Output of a DFT surrogate for materials that may not exist:

We ran ML-r2SCAN, quasi-harmonic to first order on CdSc2O4 (#63) and found that its mean linear thermal expansion at 300 K by r2SCAN is 8.7 10⁻⁶/K.
We ran ML-r2SCAN, quasi-harmonic to first order on W15Sn2Bi3 (#123) and found that its mean linear thermal expansion at 300 K by r2SCAN is 8.2 10⁻⁶/K.